Neural-network predictions for real and hypothetical materials

Q: What does ML-r2SCAN + spin-orbit coupling give for monoclinic CdIn2F8 [C2/m]?
A: The k-linear conduction-band spin-splitting coefficient is 0.0000 eV Å.

Q: What does ML-r2SCAN + spin-orbit coupling give for monoclinic AgSnAsO3 [P21/m]?
A: The k-linear conduction-band spin-splitting coefficient is 0.0000 eV Å.

Task: estimate the ML-r2SCAN + spin-orbit coupling result for Cs3Ag2Br5 [C2/m].
Answer: k-linear conduction-band spin-splitting coefficient 0.0000 eV Å

Q: What does ML-r2SCAN + spin-orbit coupling give for monoclinic K2ScAcS4 [P2/m]?
A: The k-linear conduction-band spin-splitting coefficient is 0.0000 eV Å.

Q: What does ML-r2SCAN + spin-orbit coupling give for rhombohedral Pb4O2SI2 [R3]?
A: The k-linear conduction-band spin-splitting coefficient is 0.6419 eV Å.

Task: estimate the ML-r2SCAN + spin-orbit coupling result for tetragonal NaTlSnF6 [P-4m2].
Answer: k-linear conduction-band spin-splitting coefficient 0.1525 eV Å

Q: What does ML-r2SCAN + spin-orbit coupling give for monoclinic ZnPO3F [P21/c]?
A: The k-linear conduction-band spin-splitting coefficient is 0.0000 eV Å.

Task: estimate the ML-r2SCAN + spin-orbit coupling result for monoclinic Ga2GeBi6Te10O3 [Cm].
Answer: k-linear conduction-band spin-splitting coefficient 0.8821 eV Å

Task: estimate the ML-r2SCAN + spin-orbit coupling result for orthorhombic BaMg3Se4 [Cmmm].
Answer: k-linear conduction-band spin-splitting coefficient 0.0000 eV Å

Q: What does ML-r2SCAN + spin-orbit coupling give for orthorhombic NaCdF3 [Pnma]?
A: The k-linear conduction-band spin-splitting coefficient is 0.0000 eV Å.

Q: What does ML-r2SCAN + spin-orbit coupling give for triclinic Na2CaGeCl6 [P-1]?
A: The k-linear conduction-band spin-splitting coefficient is 0.0000 eV Å.

Task: estimate the ML-r2SCAN + spin-orbit coupling result for monoclinic Zr2ZnNiF12 [P2/c].
Answer: k-linear conduction-band spin-splitting coefficient 0.0000 eV Å

Task: estimate the ML-r2SCAN + spin-orbit coupling result for tetragonal FrK2BN2 [I4/mmm].
Answer: k-linear conduction-band spin-splitting coefficient 0.0000 eV Å

Task: estimate the ML-r2SCAN + spin-orbit coupling result for monoclinic NaPb2P5O15 [Pc].
Answer: k-linear conduction-band spin-splitting coefficient 0.2866 eV Å

Task: estimate the ML-r2SCAN + spin-orbit coupling result for monoclinic Rb5ReO6 [C2/m].
Answer: k-linear conduction-band spin-splitting coefficient 0.0000 eV Å

Q: What does ML-r2SCAN + spin-orbit coupling give for rhombohedral Mg2Ti(CN2)N2 [R-3m]?
A: The k-linear conduction-band spin-splitting coefficient is 0.0000 eV Å.

Q: What does ML-r2SCAN + spin-orbit coupling give for monoclinic Ca3AlAs3 [P21/c]?
A: The k-linear conduction-band spin-splitting coefficient is 0.0000 eV Å.

Q: What does ML-r2SCAN + spin-orbit coupling give for trigonal Sr3Ca3Bi4W2O18 [P-3c1]?
A: The k-linear conduction-band spin-splitting coefficient is 0.0000 eV Å.

Q: What does ML-r2SCAN + spin-orbit coupling give for orthorhombic Ba2WS5 [Pmma]?
A: The k-linear conduction-band spin-splitting coefficient is 0.0000 eV Å.

Q: What does ML-r2SCAN + spin-orbit coupling give for triclinic Ba8CeTh7As16 [P1]?
A: The k-linear conduction-band spin-splitting coefficient is 0.1393 eV Å.

Task: estimate the ML-r2SCAN + spin-orbit coupling result for orthorhombic Hf2MoO4(AsO4)2 [Pbcn].
Answer: k-linear conduction-band spin-splitting coefficient 0.0000 eV Å

Q: What does ML-r2SCAN + spin-orbit coupling give for orthorhombic YLuO3 [Pnma]?
A: The k-linear conduction-band spin-splitting coefficient is 0.0000 eV Å.

Task: estimate the ML-r2SCAN + spin-orbit coupling result for monoclinic W3Te2Se4 [Cm].
Answer: k-linear conduction-band spin-splitting coefficient 0.5339 eV Å

Q: What does ML-r2SCAN + spin-orbit coupling give for rhombohedral AcCoH6 [R-3m]?
A: The k-linear conduction-band spin-splitting coefficient is 0.0000 eV Å.

Q: What does ML-r2SCAN + spin-orbit coupling give for RbSi3As2H12 [Ima2]?
A: The k-linear conduction-band spin-splitting coefficient is 0.1164 eV Å.

Q: What does ML-r2SCAN + spin-orbit coupling give for cubic CsTl2ScCl6 [Fm-3m]?
A: The k-linear conduction-band spin-splitting coefficient is 0.0000 eV Å.

Q: What does ML-r2SCAN + spin-orbit coupling give for C28H22Cl4N2Cd [P-1]?
A: The k-linear conduction-band spin-splitting coefficient is 0.0000 eV Å.

Q: What does ML-r2SCAN + spin-orbit coupling give for LiTa2AlAg2O8 [P-3m1]?
A: The k-linear conduction-band spin-splitting coefficient is 0.0000 eV Å.

Q: What does ML-r2SCAN + spin-orbit coupling give for monoclinic Li2HfMgO4 [P2/m]?
A: The k-linear conduction-band spin-splitting coefficient is 0.0000 eV Å.

Task: estimate the ML-r2SCAN + spin-orbit coupling result for orthorhombic V6H10Cl2O4 [Ibam].
Answer: k-linear conduction-band spin-splitting coefficient 0.0000 eV Å

Task: estimate the ML-r2SCAN + spin-orbit coupling result for monoclinic Li2SiTe3 [C2/c].
Answer: k-linear conduction-band spin-splitting coefficient 0.0000 eV Å

Q: What does ML-r2SCAN + spin-orbit coupling give for monoclinic Pd2V2O7 [C2]?
A: The k-linear conduction-band spin-splitting coefficient is 0.1002 eV Å.